compound	symmetry	method	interband ε2 averaged over 800–2500 nm
MgBeZn2Fe28	Pmc2_1	ML-r2SCAN	36.9
La2CuBi3	Pmm2	ML-r2SCAN	27.0
Y4SbTeSe2	P2/m	ML-r2SCAN+rVV10	16.5
V2Ru2Ge	I4/mmm	ML-r2SCAN	34.1
HfBCu	Imm2	ML-r2SCAN	25.2
CaPt4S2	P4_2/mnm	ML-r2SCAN	26.6
CaScMg4Pt2	Amm2	ML-r2SCAN	39.5
NdMg6	P4/nbm	ML-r2SCAN	52.5
CaRuGe2	Cmcm	ML-r2SCAN	28.0
CrFe4SiB2	I4/mcm	ML-r2SCAN	40.0
YAuZnPd	P6mm	ML-r2SCAN	37.8
Sc2PdPt3Al4	P-4m2	ML-r2SCAN	42.0